Predictions of a model fitted to DFT for known or invented materials (not simulated directly):

ML-DFT (r2SCAN) run on HfZr₂Ga₆ in C2/m finished: predicted band gap including spin-orbit coupling = 0.00 eV
ML-DFT (r2SCAN) run on MgAl₄O₇ in Pnma finished: phonon contribution to the Helmholtz free energy (T = 298 K) = 72 meV atom⁻¹
ML-DFT (r2SCAN) run on Cl2AgIn2 in C2/m finished: longitudinal sound velocity = 2.55 km/s
ML-r²SCAN shifted to the HSE06 gap run on Li₂MnH₅ in Pmn2₁ finished: birefringence value (Δn) at λ = 589 nm = 1.17